Machine-learning estimates, not calculations

According to ML-estimated HSE06, Sb at a site normally held by Si as a nearest neighbour of Li substituting for Si in 4H-SiC has a E_B (neutral) of 3.07 eV.
At the ML-HSE06 level, the Be interstitial and Y substituting for Hf side by side in ferroelectric orthorhombic HfO2 shows a complex binding energy for total charge +2 of 0.23 eV.